ML-r2SCAN+U shifted to the HSE06 gap predicts that Fr2Pu2O7 (space group C2/m) has a refractive index nc at 589 nm of 2.19. ML-r2SCAN shifted to the HSE06 gap + SOC gives AgInGeSe4 (space group I-4) a refractive index nc at 589 nm of 3.17.